{"compound": "Rb2(N3)I", "space_group": "P4/mbm", "method": "ML-r²SCAN+rVV10", "ΔE to next CB [eV]": 0.13}
{"compound": "ordered Li₀.₆Cs₀.₄I", "space_group": "C2/m, #12", "method": "ML-r²SCAN+rVV10", "ΔE to next CB [eV]": 0.44}
{"compound": "C₅H₈BF₃I₂", "space_group": "P2₁/m, #11", "method": "ML-r²SCAN+rVV10", "ΔE to next CB [eV]": 0.01}
{"compound": "NbCoO₄", "space_group": "Pnna, #52", "method": "ML-r2SCAN", "ΔE to next CB [eV]": 0.01}
{"compound": "Ag₅Br₂F₃", "space_group": "C2/m, #12", "method": "ML-r2SCAN", "ΔE to next CB [eV]": 2.87}
{"compound": "C8H18Cl8O4S2", "space_group": "P21/c", "method": "ML-r²SCAN+rVV10", "ΔE to next CB [eV]": 0.00}
{"compound": "C₂H₆KN₄O₄V", "space_group": "Fdd2, #43", "method": "ML-r²SCAN+rVV10", "ΔE to next CB [eV]": 0.00}
{"compound": "Cs2SnBr2Cl2", "space_group": "I4/mmm", "method": "ML-r²SCAN+rVV10", "ΔE to next CB [eV]": 0.00}
{"compound": "CsMoHAs₂O₉", "space_group": "P2₁/c, #14", "method": "ML-r2SCAN", "ΔE to next CB [eV]": 0.00}
{"compound": "Na2K2HgBi2", "space_group": "R-3m", "method": "ML-r²SCAN+rVV10", "ΔE to next CB [eV]": 1.70}
{"compound": "ZnAu₂F₈", "space_group": "I4̄, #82", "method": "ML-r2SCAN", "ΔE to next CB [eV]": 0.24}
{"compound": "Ca₅In₂Se₂N₄", "space_group": "P4̄2₁m, #113", "method": "ML-r²SCAN+rVV10", "ΔE to next CB [eV]": 0.65}
{"compound": "Cs₄Mg₃HgCl₁₂", "space_group": "Im3̄m, #229", "method": "ML-r²SCAN+rVV10", "ΔE to next CB [eV]": 3.76}
{"compound": "C₂H₆N₂S", "space_group": "P1̄, #2", "method": "ML-r²SCAN+rVV10", "ΔE to next CB [eV]": 0.16}
{"compound": "CH7N3O4S", "space_group": "P21/c", "method": "ML-r²SCAN+rVV10", "ΔE to next CB [eV]": 0.01}
{"compound": "K3GaF6", "space_group": "Fmmm", "method": "ML-r2SCAN", "ΔE to next CB [eV]": 2.41}
{"compound": "BaNiF₄", "space_group": "Cmc2₁, #36", "method": "ML-r2SCAN", "ΔE to next CB [eV]": 0.04}
{"compound": "La₃Ta₃Mo₂O₁₈", "space_group": "P2₁/c, #14", "method": "ML-r2SCAN", "ΔE to next CB [eV]": 0.00}
{"compound": "BaSrCdSb₂", "space_group": "Cmc2₁, #36", "method": "ML-r²SCAN+rVV10", "ΔE to next CB [eV]": 0.70}
{"compound": "Rb₃HfAuNF₇", "space_group": "P1̄, #2", "method": "ML-r2SCAN", "ΔE to next CB [eV]": 2.19}
{"compound": "C₁₂H₁₇NO₄S", "space_group": "P2₁, #4", "method": "ML-r²SCAN+rVV10", "ΔE to next CB [eV]": 0.02}
{"compound": "Li₂Al₂S₃Se", "space_group": "C2, #5", "method": "ML-r²SCAN+rVV10", "ΔE to next CB [eV]": 0.60}
{"compound": "Li3CrN3", "space_group": "Cmc21", "method": "ML-r2SCAN", "ΔE to next CB [eV]": 0.24}
{"compound": "Sc₆PdO₈(PO₄)₂", "space_group": "C2, #5", "method": "ML-r2SCAN", "ΔE to next CB [eV]": 0.33}